Predictions of a model fitted to DFT for possibly hypothetical materials (not calculations).

Formula; Space group; Case; Functional; γ_surf [J m-2]
YZrWMn3; P63mc; (11-22) surface; ML-r2SCAN meta-GGA; 1.88
Zr2Sb(110); #139; -; ML-r²SCAN+rVV10; 1.50